# Estimates from a network trained on simulations for real and hypothetical materials

Calculations on Mo4CuBa3O16 in P1 with ML-hybrid DFT (HSE06) yield a high-frequency relative permittivity of 3.3. With ML-hybrid DFT (HSE06), we obtain for Ag3Th3AsP2O15 in Imma a high-frequency relative permittivity of 3.7. With ML-HSEsol, we obtain for NaMgBr5 in Pnma a high-frequency relative permittivity of 3.4. With ML-r2SCAN+U and HSE06, we obtain for CoLaTeO6 in C2 a high-frequency relative permittivity of 4.1. Calculations on SiGe2S6 in Pna2_1 with ML-DFT (r2SCAN) yield a r2SCAN-calculated ε_inf of 5.2. Calculations on NbLuO4 in I4_1/a with ML-hybrid DFT (HSE06) yield a high-frequency relative permittivity of 4.3. With ML-hybrid DFT (HSE06), we obtain for Cu3VRb4Cs2P2S12 in Fddd a high-frequency relative permittivity of 3.9. With ML-hybrid DFT (HSE06), we obtain for La6Sc6Sb2MoS23 in Cm a high-frequency relative permittivity of 7.3. Calculations on V4Tl2Ta11Y3O43 in P2_1/c with ML-hybrid DFT (HSE06) yield a high-frequency relative permittivity of 4.1. Calculations on Cd3K2F8 in R-3m with ML-hybrid DFT (HSE06) yield a high-frequency relative permittivity of 2.0. With ML-hybrid DFT (HSE06), we obtain for ErBi2O4Cl in P4/mmm a high-frequency relative permittivity of 4.9. Calculations on Cs3Pd4Cl6O8 in Cm with ML-DFT (r2SCAN) yield a r2SCAN-calculated ε_inf of 5.9.